CoSi26N27 (F-43m) was studied in ML-DFT (r2SCAN), where its incompressibility equals 231 GPa.